Neural-network predictions for possibly hypothetical materials (not calculations)

* Y₅As₄Te in No. 71: ML-r2SCAN+rVV10 average acoustic velocity 3.4 km/s